Machine-learning estimates, not calculations

According to ML-predicted r2SCAN+rVV10, tetragonal In(101) covered by cubic Nb$_3$Te(111) has a work per unit area to separate the interface into two free surfaces of 2.5 J/m².